# Approximate values from a learned model (not simulated directly)

ML-DFT (r2SCAN) predicts that HfTaCo2SiP in P4/nmm has a compression modulus of 227 GPa.